These calculated values have been blurred a little, so none is exact

Task: estimate the approximate DFT-HSE06 result for the O–F complex (O_i–F_O) in bixbyite Y2O3 (remark: the host may rearrange around F_O–O_i(+2)).
Answer: binding energy (positive if they attract) (F_O(+1) + O_i(+1) → F_O–O_i(+2)) -0.06 eV